1. (010)-oriented B₂Mg₃Sb₈Sr₅ surface (#55), from the bulk band edges: ML-r²SCAN+rVV10 electron affinity 3.19 eV
2. NbOF3 (P21/c): ML-r²SCAN+rVV10 gap slope with pressure -6 meV/GPa
3. FeGe₄Rh₃ (#86): ML-r²SCAN log moment slope with log volume 1.53
4. Sr4Y3Cd2InO4 (P4/mmm): ML-r²SCAN+rVV10 Poisson ratio 0.249
5. La2Mg2AsPO2 (P212121): ML-r²SCAN with spin–orbit coupling r2SCAN gap with the coupling 1.61 eV
6. LaSbF8 (P-1), at 300 K: ML-r²SCAN isochoric heat capacity 2.30 MJ/(m³ K)
7. Mn2HfGe2O9 (Cm): ML-r²SCAN+U+rVV10 magnetisation 0.004 T
8. CaCu₃Sc₂ (#123): ML-r²SCAN (remark: probably metallic, and in good metals electrons carry most of the heat) minimum lattice thermal conductivity 0.804 W/(m K)